Machine-learning estimates, not calculations

ML-predicted r2SCAN predicts that Si on the Zn site paired with a Zn vacancy, q = 0 in ZnTe (zinc-blende) has a migration enthalpy of 1.84 eV.

ML-predicted r2SCAN gives As(O) diffusing via V(O) carrying total charge +3 in HfO2 (Pca21) (polar orthorhombic) a diffusion barrier of 2.1 eV.

ML-predicted HSE06 predicts that a complex of a Mg_Si substitution and a Cu interstitial in α-quartz SiO2 has a binding energy (attraction positive) for Mg_Si(0) + Cu_i(+2) → Mg_Si–Cu_i(+2) of 1.98 eV.

surrogate HSE06 gives Sc at a Ti site next to a Ta atom occupying a Ti site in anatase TiO2 a binding energy of the complex formed via Sc_Ti(0) + Ta_Ti(+1) → Sc_Ti–Ta_Ti(+1) of 0.01 eV.

ML-estimated r2SCAN predicts that Se in interstitial configuration in charge state 0 in SiGe, ordered as zinc blende (the real alloy is random) has a migration barrier of 1.49 eV.

ML-predicted HSE06 gives interstitial Ni paired with Si at an interstitial site at nearest-neighbour distance in diamond cubic Si (Fd-3m) (remark: shallow levels aren't counted) a transition level for 0/-1 relative to the VBM of 1.04 eV.

ML-predicted HSE06 predicts that Ca occupying one Ga site adjacent to a single Cr interstitial in monoclinic Ga2O3 (remark: shallow levels aren't counted) has a transition level above valence band (0/-1) of 4.12 eV.

surrogate HSE06 gives S on Ge's site next to Te on Ge's site in diamond-cubic Ge (Fd-3m) a binding energy (positive if they attract) (S_Ge(0) + Te_Ge(+2) → S_Ge–Te_Ge(+2)) of 1.47 eV.

estimated r2SCAN predicts that Fe(i) in charge state 0 in LiTaO3 (rhombohedral) has an activation energy for migration of 0.79 eV.

ML-estimated HSE06 gives interstitial Fe with Pt substituting for C as its nearest neighbour in β-SiC (remark: shallow levels aren't counted) a +2/+1 level relative to the VBM of 0.75 eV.

ML-HSE gives the complex formed by a silver substitutional and interstitial vanadium in C (Fd-3m) (remark: shallow levels aren't counted) a (0/-1) CTL below the CBM of 2.52 eV.

ML-estimated HSE06 predicts that substitutional C on the O site in the first coordination shell of one Sc atom in place of a host Mg atom in rock-salt MgO (remark: shallow levels aren't counted) has a ε(+3/+2) − E_V of 1.72 eV.

surrogate HSE06 predicts that the Y_Al-Cl_i complex in θ-Al2O3 (remark: shallow levels aren't counted) has an energy of the 0/-1 transition above the valence band top of 3.87 eV.

estimated HSE06 gives Li occupying one Sn site and Ba at a site normally held by Sn on neighbouring sites in rutile SnO2 (P42/mnm) a binding energy (positive if they attract) (between neutral defects) of 2.87 eV.

ML-estimated HSE06 gives Cu replacing a Hf atom next to Nb on the Si site in hafnon, HfSiO4 an equilibrium binding energy at the valence band's top of 0.2 eV.

surrogate HSE06 gives the Cu_In-Ti_In complex in bixbyite In2O3 a binding energy of the complex formed via Cu_In(+1) + Ti_In(+1) → Cu_In–Ti_In(+2) of -0.09 eV.